Estimated by a model fitted to DFT

According to surrogate r2SCAN+rVV10, Pt2Ge3 (100) on AgGaTe2 (110) (remark: this method failed a lab check: work of separation) has a W_sep of 1.46 J m⁻².
According to surrogate r2SCAN+rVV10, rhombohedral Ga2O3 (10-11) on TiS3 (10-1) has a W_sep of 0.64 J m⁻².
According to surrogate r2SCAN+rVV10, TaP (103) on Ir2P (100) has a W_sep of 4.51 J m⁻².
At the surrogate r2SCAN+rVV10 level, LiCl (100) on NdOBr (001) shows a W_sep of 0.18 J m⁻².
According to surrogate r2SCAN+rVV10, NbSe2 (0001) on SrMg2Sb2 (0001) (remark: this method failed a lab check: work of separation) has a W_sep of 0.67 J m⁻².
According to surrogate r2SCAN+rVV10, Cr2AlC (0001) on La4Ti3O12 (0001) (remark: this method failed a lab check: work of separation) has a W_sep of 1.67 J m⁻².
According to surrogate r2SCAN+rVV10, Ni5Ge3 (100) on CuBS2 (103) (remark: this method failed a lab check: work of separation) has a W_sep of 1.66 J m⁻².
According to surrogate r2SCAN+rVV10, δ-NbN (100) on HgIn (10-14) has a W_sep of 1.26 J m⁻².
According to surrogate r2SCAN+rVV10, Im-3m V(110) on P4/mmm CuAu(110) has a W_sep of 3.81 J m⁻².
At the surrogate r2SCAN+rVV10 level, ZrW2 (110) on Y6WO12 (10-11) (remark: this method failed a lab check: work of separation) shows a W_sep of 2.25 J m⁻².
According to surrogate r2SCAN+rVV10, Er (0001) on Tm2O2S (0001) (remark: this method failed a lab check: work of separation) has a W_sep of 2.95 J m⁻².
At the surrogate r2SCAN+rVV10 level, Pd4S (100) on Pb2O3 (100) (remark: this method failed a lab check: work of separation) shows a W_sep of 1.53 J m⁻².